According to ML-r2SCAN+rVV10, Ag2GeS3(010)/WSe2(0001) (remark: this method failed a lab check) has a separation work of 0.3 J/m².
According to ML-r2SCAN+rVV10, Ga2AsP(100) [zincblende (110)]/MgAl2C2(0001) (remark: this method failed a lab check) has a separation work of 0.8 J/m².
At the ML-r2SCAN+rVV10 level, HoRh(110)/trigonal La2O3(0001) (remark: this method failed a lab check) shows a separation work of 1.6 J/m².
At the ML-r2SCAN+rVV10 level, Nd2O2Te(103)/monoclinic BiVO4(010) (remark: this method failed a lab check) shows a separation work of 1.1 J/m².
At the ML-r2SCAN+rVV10 level, Nb(111)/B6P(10-11) (remark: this method failed a lab check) shows a separation work of 4.0 J/m².
At the ML-r2SCAN+rVV10 level, CuSbS2(001)/ScPt3(100) (remark: this method failed a lab check) shows a separation work of 2.1 J/m².
At the ML-r2SCAN+rVV10 level, BaHCl(001)/MgPd(110) (remark: this method failed a lab check) shows a separation work of 0.6 J/m².
At the ML-r2SCAN+rVV10 level, GeSe(100)/Pt3Ge2(100) (remark: this method failed a lab check) shows a separation work of 1.5 J/m².
According to ML-r2SCAN+rVV10, BiOCl(001)/FeP2(101) (remark: this method failed a lab check) has a separation work of 0.5 J/m².
According to ML-r2SCAN+rVV10, Ti5Si3(10-10)/Mo3Ga(110) (remark: this method failed a lab check) has a separation work of 5.3 J/m².
According to ML-r2SCAN+rVV10, Ag(100)/TiAl(101) (remark: this method failed a lab check) has a separation work of 2.7 J/m².
At the ML-r2SCAN+rVV10 level, FeAl3Si2(110)/CaCO3(0001) (remark: this method failed a lab check) shows a separation work of 1.0 J/m².
At the ML-r2SCAN+rVV10 level, AuZn(110)/RuS2(100) (remark: this method failed a lab check) shows a separation work of 1.6 J/m².
According to ML-r2SCAN+rVV10, Fm-3m Ar(100) on P-4m2 Ga2AsP(100) [zincblende (110)], fit 2 (remark: this method failed a lab check) has a separation work of 0.1 J/m².
At the ML-r2SCAN+rVV10 level, KPrO2(10-14)/AlF3(10-14) (remark: this method failed a lab check) shows a separation work of 0.8 J/m².
At the ML-r2SCAN+rVV10 level, NdPdBi(100)/BPO4(100) (remark: this method failed a lab check) shows a separation work of 0.5 J/m².
At the ML-r2SCAN+rVV10 level, LaSn3(110)/hexagonal MoS2(0001), lattice match 2 (remark: this method failed a lab check) shows a separation work of 0.6 J/m².
At the ML-r2SCAN+rVV10 level, RbLuSe2(10-14)/LaRh(010) (remark: this method failed a lab check) shows a separation work of 1.0 J/m².
According to ML-r2SCAN+rVV10, bixbyite-type Pr2O3(100)/Gd3GaO6(110) (remark: this method failed a lab check) has a separation work of 1.8 J/m².
According to ML-r2SCAN+rVV10, P6/mmm YSi2(10-11) on C2/c PrNbO4(110) (remark: this method failed a lab check) has a separation work of 0.8 J/m².
According to ML-r2SCAN+rVV10, LaZn5(0001)/MgAl2O4(100) (remark: this method failed a lab check) has a separation work of 1.8 J/m².
At the ML-r2SCAN+rVV10 level, IrO2(100)/MgF2(100) (remark: this method failed a lab check) shows a separation work of 2.3 J/m².
According to ML-r2SCAN+rVV10, MgTi2O5(001)/LaCrO3(001) (remark: this method failed a lab check) has a separation work of 1.8 J/m².
According to ML-r2SCAN+rVV10, P42/nmc ZrO2(001) on F-43m BeTe(100), fit 2 (remark: this method failed a lab check) has a separation work of 1.3 J/m².